Learned estimates of DFT results for known or invented materials.

ML-r2SCAN+rVV10 run on CsAgI₂ (space group #63) finished: hole mass = 1.19 m_e
ML-r2SCAN+rVV10 with HSE06 band edges run on BaB₂Se₄ (space group #9), Br at the Se position (Br_Se) (remark: further charges may be stable) finished: transition level above valence band (0/-1) = 2.70 eV
ML-r2SCAN run on NdHf₄ (space group #127) finished: plasma frequency = 3.02 eV
ML-r2SCAN run on SrHfAlN3 (space group P4/nmm) (remark: without LO-TO splitting) finished: highest zone-center phonon frequency = 834 cm⁻¹
ML-r2SCAN run on MgZnGeO₄ (space group #91) finished: static dielectric constant = 9.4
ML-r2SCAN+rVV10 with HSE06 band edges run on monolayer arsenene on Y(10-10) (remark: this method failed a lab check) finished: electron barrier = 1.28 eV
ML-r2SCAN run on Mg₂Cu₃AuGe₄ (space group #115) finished: plasma frequency = 5.96 eV
ML-r2SCAN+rVV10 run on orthorhombic GeS(100) on tetragonal FeNi(001) (remark: this method failed a lab check) finished: work of separation = 2.33 J/m²